Rough figures, taken from calculations and perturbed at random.

The predicted valence band offset (TeO2 relative to MgGeO3) for tetragonal TeO2 (110) deposited on monoclinic MgGeO3 (11-1), using approximate r2SCAN+rVV10 with HSE06 band edges, is about 0.09 eV.
Within the approximate r2SCAN+rVV10 with HSE06 band edges approximation, the valence band offset (In2O3 relative to BeS) for Ia-3 In2O3(110) on F-43m BeS(110) takes the value -2.0 eV.
The valence band offset (Cu2SiSe3 relative to KCl) that approximate r2SCAN+rVV10 with HSE06 band edges assigns to Cc Cu2SiSe3(010) on Fm-3m KCl(110) is 2.6 eV.
The approximate r2SCAN+rVV10 with HSE06 band edges value of the valence band offset (SrMnO3 relative to BaSrTi2O6) for Pm-3m SrMnO3(100) on I4mm BaSrTi2O6(110) [perovskite (100)] is about -0.13 eV.
Based on approximate r2SCAN+rVV10 with HSE06 band edges, the valence band offset (Sr2PdO3 relative to ZrO2) for Immm Sr2PdO3(001) on P42/nmc ZrO2(100) is estimated at 1.29 eV.
With exchange and correlation described by approximate r2SCAN+rVV10 with HSE06 band edges, the valence band offset (AgAlTe2 relative to In6S7) for chalcopyrite AgAlTe2 (110) deposited on monoclinic In6S7 (001) is about 0.18 eV.
Evaluating the valence band offset (GaSe relative to ScN) for P-6m2 GaSe(0001) on Fm-3m ScN(100) with approximate r2SCAN+rVV10 with HSE06 band edges gives -0.9 eV.
At the approximate r2SCAN+rVV10 with HSE06 band edges level, the valence band offset (KTbS2 relative to ZnGa2O4) for rhombohedral KTbS2 (10-14) deposited on cubic ZnGa2O4 (100) (remark: 4f levels left out) is about 1.45 eV.
In approximate r2SCAN+rVV10 with HSE06 band edges, the valence band offset (Pb2ZrTiO6 relative to Co3O4) associated with tetragonal Pb2ZrTiO6 (110) [perovskite (100)] deposited on cubic Co3O4 (100) is 1.03 eV.
Entry for chalcopyrite-type ZnSnSb2 (110) deposited on cubic Cs2TeCl6 (110): approximate r2SCAN+rVV10 with HSE06 band edges valence band offset (ZnSnSb2 relative to Cs2TeCl6) = 2.50 eV.
Next is P41212 TeO2(101) on P3121 GaAsO4(0001), where approximate r2SCAN+rVV10 with HSE06 band edges puts the valence band offset (TeO2 relative to GaAsO4) at about 1.3 eV.
Property: valence band offset (LuN relative to SrTiN2); system: B1 LuN (100) deposited on tetragonal SrTiN2 (001); approximate r2SCAN+rVV10 with HSE06 band edges value: -0.15 eV.
Turning to cubic RbAu (100) deposited on tetragonal CaHCl (001), the approximate r2SCAN+rVV10 with HSE06 band edges valence band offset (RbAu relative to CaHCl) amounts to about 2.67 eV.
The valence band offset (Bi4Si3O12 relative to In2O3) for cubic Bi4Si3O12 (110) deposited on cubic In2O3 (110), according to approximate r2SCAN+rVV10 with HSE06 band edges, is 0.75 eV.
